Machine-learning estimates, not calculations

[surrogate r2SCAN+rVV10] Pm-3n Nb3Ge(110) on Pm-3m HoTl(110): ideal work of separation (W_sep) = 3.14 J m⁻²
[surrogate r2SCAN+rVV10] CdF₂(111)/BaZnO₂(101̄0): ideal work of separation (W_sep) = 1.25 J m⁻²
[surrogate r2SCAN+rVV10] ZrTe₃(001)/HfH₂(112): ideal work of separation (W_sep) = 1.36 J m⁻²
[surrogate r2SCAN+rVV10] P-4m2 AlInAs2(100) [zincblende (110)] on Im-3 IrAs3(110): ideal work of separation (W_sep) = 1.75 J m⁻²
[surrogate r2SCAN+rVV10] V₆C₅(0001)/MgTiO₃(0001) (remark: this method failed a lab check: work of separation): ideal work of separation (W_sep) = 0.84 J m⁻²
[surrogate r2SCAN+rVV10] NiB(010)/AuBr(001) (remark: this method failed a lab check: work of separation): ideal work of separation (W_sep) = 0.48 J m⁻²
[surrogate r2SCAN+rVV10] MgCu₂(100)/Pd₇Se₂(101̄): ideal work of separation (W_sep) = 3.12 J m⁻²
[surrogate r2SCAN+rVV10] I4/mmm Y2BiO2(001) on I-42d ZnSnP2(110) (remark: this method failed a lab check: work of separation): ideal work of separation (W_sep) = 2.36 J m⁻²
[surrogate r2SCAN+rVV10] I4/mcm Ni2B(101) on P3121 Se(10-10) (remark: this method failed a lab check: work of separation): ideal work of separation (W_sep) = 2.19 J m⁻²
[surrogate r2SCAN+rVV10] Cmcm CaAg(010) on Cmcm TiSi2(021): ideal work of separation (W_sep) = 1.81 J m⁻²
[surrogate r2SCAN+rVV10] Cmc21 Cs2Se3(010) on Fd-3m C(100): ideal work of separation (W_sep) = 0.72 J m⁻²
[surrogate r2SCAN+rVV10] Nb₃Sn(100)/InF₃(101̄4) (remark: this method failed a lab check: work of separation): ideal work of separation (W_sep) = 2.56 J m⁻²
[surrogate r2SCAN+rVV10] R-3c Fe2O3(10-11) on P63mc GaN(10-10): ideal work of separation (W_sep) = 1.81 J m⁻²
[surrogate r2SCAN+rVV10] Ni₃Sn₄(001)/Mg(0001): ideal work of separation (W_sep) = 1.62 J m⁻²
[surrogate r2SCAN+rVV10] SrSn(001)/Ir₂Si(001): ideal work of separation (W_sep) = 2.09 J m⁻²
[surrogate r2SCAN+rVV10] LaRh(010)/KTaO₃(110) (remark: this method failed a lab check: work of separation): ideal work of separation (W_sep) = 1.3 J m⁻²
[surrogate r2SCAN+rVV10] I4/mcm Mo5Si3(101) on Pm-3m YbIn(111): ideal work of separation (W_sep) = 2.78 J m⁻²
[surrogate r2SCAN+rVV10] Th(100)/ZrH₂(101): ideal work of separation (W_sep) = 2.14 J m⁻²
[surrogate r2SCAN+rVV10] Ba₂OTe(001)/Si₂CN₄(100): ideal work of separation (W_sep) = 0.55 J m⁻²
[surrogate r2SCAN+rVV10] HfTe₅(010)/Sn(101): ideal work of separation (W_sep) = 0.35 J m⁻²
[surrogate r2SCAN+rVV10] Mg(0001)/LaGa₂(101̄1): ideal work of separation (W_sep) = 1.47 J m⁻²
[surrogate r2SCAN+rVV10] film of Os(0001) on ZrO₂(1̄11) (baddeleyite type) (remark: this method failed a lab check: a work of adhesion's change between two substrates): separation work = 1.56 J m⁻²
[surrogate r2SCAN+rVV10] film of Sr(001) on rock salt-type NaCl(110) (remark: this method failed a lab check: a work of adhesion's change between two substrates): separation work = 0.44 J m⁻²
[surrogate r2SCAN+rVV10] Li(110)/ZrIr₃(111): ideal work of separation (W_sep) = 2.71 J m⁻²